Learned estimates of DFT results for known or invented materials (not calculations)

Within ML-r²SCAN with HSE06 band edges, ErPt₃/3C-SiC(110) (remark: this method failed a lab check; 4f levels left out) is found to have an n-type SBH of 0.64 eV.